Approximate values from a learned model for known or invented materials (not calculations):

formula; space group; functional; ΔE to next CB (same spin) [eV]
NbFeSrO5; C2/c; ML-r2SCAN+U; 0.0
WCrMg2O6; P2_1/c; ML-r²SCAN; 0.1
Na2Ca3NpSe6; C2/m; ML-r2SCAN+rVV10; 0.0
Mn2V2BiIrO12; P-1; ML-r2SCAN+U; 0.1